Approximate values from a learned model for possibly hypothetical materials (not first-principles results).

ML-r2SCAN run on LaPuF7 (space group Pmm2) finished: average electron effective mass = 26 m0
ML-r2SCAN run on Mg₅Si₂Ge₃Te₅O₃₀ (space group R3m, #160) finished: average electron effective mass = 0.4 m0
ML-r2SCAN run on K₇RbTe₈As₈S₆O₄₂ (space group P312, #149) finished: average electron effective mass = 1.5 m0
ML-r2SCAN+rVV10 run on C₅H₆Br₂N₂ (space group Cmce, #64) finished: average electron effective mass = 4 m0
ML-r2SCAN+U run on LiNiPdF₆ (space group P4₂nm, #102) finished: average electron effective mass = 6 m0
ML-r2SCAN+rVV10 run on AcMgGeH (space group R-3m) finished: average electron effective mass = 0.4 m0
ML-r2SCAN+U run on NiFe2SiO6 (space group Pnma) finished: average electron effective mass = 15 m0
ML-r2SCAN run on KMg₂ScS₄ (space group P-3m1, #164) finished: average electron effective mass = 0.9 m0
ML-r2SCAN+U run on Mg2PdF6 (space group P42/mnm) finished: average electron effective mass = 27 m0
ML-r2SCAN+rVV10 run on Na₆Er₇Tl₁₈InBr₄₈ (space group P-1, #2) finished: average electron effective mass = 2.2 m0
ML-r2SCAN run on Sr₂Cu(BO₃)₂ (space group C2/m, #12) finished: average electron effective mass = 8 m0
ML-r2SCAN+rVV10 run on Fr₂CsCu₂As₂H₃ (space group P2₁, #4) finished: average electron effective mass = 0.5 m0